Surrogate-model predictions

Q: What does ML-estimated r2SCAN give for chlorine hopping via vacancies in SiC (P63mc) (4H, on C's site, paired with a vacancy of C, charge +3)?
A: The long-range migration barrier is 4.29 eV.

Task: estimate the surrogate HSE06 result for C on the Zr site paired with La replacing a Zr atom in monoclinic ZrO2 (remark: shallow levels aren't counted).
Answer: -3/-5 level, VBM-referenced 4.95 eV

Q: What does estimated HSE06 give for a complex of a Ba_Hf substitution and a beryllium interstitial in monoclinic HfO2 (P21/c)?
A: The charge-neutral pair binding energy is 6.93 eV.

Task: estimate the ML-predicted r2SCAN result for W migration by the vacancy mechanism in Al2O3 (R-3c) (corundum, on Al's site, paired with a vacancy of Al, charge 0).
Answer: migration energy 2.93 eV